ML-r2SCAN+rVV10 predicts that SrAl₂Te₄ (No. 70) has a ΔHf of -1.0 eV per atom.